To the reader: each result here is what a machine-learned model estimates the named functional would give, not a calculation or measurement. Some random noise has been added.

Q: What is the surrogate HSE06 hybrid DFT E_b (positive = bound) for neutral pair from neutral constituents for a Bi atom occupying a Sr lattice site neighboring a Mo interstitial defect (Bi_Sr–Mo_i) in antiferrodistortive strontium titanium trioxide? A: 1.7 eV.
For reference, the surrogate HSE06 hybrid DFT E$_{bind}$ for neutral defects (positive if bound) for interstitial Ag next to interstitial C in zinc-blende SiGe (F-43m, an ordered alloy) is 0.9 eV.
The table lists the surrogate HSE06 hybrid DFT E_bind (neutral defects, > 0 is attractive) for Te on a lattice site complexed with Mn in an interstitial position in α-Ge as 0.73 eV.
For the binding energy of the complex (neutral defects, isolated defects minus complex) for interstitial Au next to interstitial B in tetragonal SrTiO3 (I4/mcm), the surrogate HSE06 hybrid DFT value is 1.45 eV.
What does surrogate HSE06 hybrid DFT give for the association energy for neutral defects (positive = bound) of H at an interstitial site paired with Mn on a lattice site in elemental silicon? 2.5 eV.
In surrogate r2SCAN meta-GGA, the work of adhesion (energy per area to part the interface into relaxed surfaces, leaving the impurity where the energy is lower) associated with B-ended TiB2(0001) (aluminium diboride structure) covered first with 5.4 atoms of oxygen per square nanometre and then with Au(111) (remark: not checked against measurements) is about 0.6 J m⁻².
The surrogate HSE06 hybrid DFT binding energy (positive if they attract) (between neutral defects) for the Br–Fe complex (Br_O–Feᵢ) in alpha-alumina (R3̄c, #167) is about -1.72 eV.
For the binding energy Eb for neutral pair from neutral constituents (energy cost of separating the pair) of the F(i)-Li(i) complex in hexagonal lanthana, surrogate HSE06 hybrid DFT yields about 3.7 eV.
Surrogate HSE06 hybrid DFT predicts the binding energy (positive if they attract) (between neutral defects) for a Mn–Zr defect pair (Mn$_{Sr}$–Zr$_{i}$) in tetragonal strontium titanium oxide (I4/mcm, no. 140) to be about 4.49 eV.
As for 1L MoTe2 with carbon on the Mo sublattice sitting right next to the ruthenium-on-Te substitution, the binding energy (separated minus paired, all defects neutral) with surrogate HSE06 hybrid DFT comes out at about 2.7 eV.
